Estimated by a model fitted to DFT

{"formula": "C2/m CuAl(001) on P6/mmm TiB2(10-12)", "xc": "surrogate r2SCAN+rVV10", "ideal work of separation (W_sep) [J m-2]": 3.5}
{"formula": "silicon ditelluride (0001) on SrHg (111)", "xc": "surrogate r2SCAN+rVV10", "ideal work of separation (W_sep) [J m-2]": 1.25}
{"formula": "magnesium iodide (0001) on SrCuAs (11-20)", "xc": "surrogate r2SCAN+rVV10", "ideal work of separation (W_sep) [J m-2]": 0.29}
{"formula": "dirhodium phosphide (100) on copper tungsten sulfide (001)", "xc": "surrogate r2SCAN+rVV10", "remark": "this method failed a lab check: work of separation", "ideal work of separation (W_sep) [J m-2]": 2.04}
{"formula": "ferroelectric orthorhombic hafnium oxide (100) on Ba2OTe (001)", "xc": "surrogate r2SCAN+rVV10", "ideal work of separation (W_sep) [J m-2]": 0.86}
{"formula": "scandium monoselenide (100) on HoMg (100)", "xc": "surrogate r2SCAN+rVV10", "ideal work of separation (W_sep) [J m-2]": 1.75}
{"formula": "Pnma PdGe(111) on Fm-3m NbC(100)", "xc": "surrogate r2SCAN+rVV10", "ideal work of separation (W_sep) [J m-2]": 1.69}
{"formula": "iridium (110) on phosphorus (010)", "xc": "surrogate r2SCAN+rVV10", "remark": "this method failed a lab check: work of separation", "ideal work of separation (W_sep) [J m-2]": 3.75}